Calculated results with some random noise added

Crystal, Space group, System, Functional, Migration energy barrier along the [0 1 0] direction [eV]
θ-Al₂O₃, C2/m, "diffusion of the In_Al-Vac_Al complex, 3- charge state", approximate r2SCAN, 1.74